Estimates, from a fitted model

compound | ML-estimated thermal conductivity k [W/(m K)]
Ba2Mg5SiAs2P4 1.62
Cd2Si 7.4
AgTe2O4N2H8I (P21/c) 0.70
Ca10PrYSe11S2 1.69
Pr3NbCuO8 1.65
SeS2 2.19
AgSbSeO 0.64
ISe 0.96